{"compound": "Li2CdTiO4", "space_group": "#31", "method": "ML-DFT-r2SCAN", "second-order elastic constant C44 [GPa]": 31.3}
{"compound": "Ba2Ag3InCu4", "space_group": "P-4m2", "method": "ML-DFT-r2SCAN", "second-order elastic constant C44 [GPa]": 19.5}
{"compound": "CaPb2FeO6", "space_group": "#146", "method": "ML-r2SCAN+U", "second-order elastic constant C44 [GPa]": 44.4}
{"compound": "Cr2Cd2PdSe3S4", "space_group": "#1", "method": "ML-DFT-r2SCAN", "second-order elastic constant C44 [GPa]": 21.5}